Compound	Space group	Theory	Hole mass [m_0]
AlGa<sub>12</sub>N<sub>16</sub>Sc<sub>3</sub>	Cm, No. 8	ML-r²SCAN	2.21
BGeO<sub>5</sub>Sc	P2<sub>1</sub>/c, No. 14	ML-r2SCAN+rVV10	4.3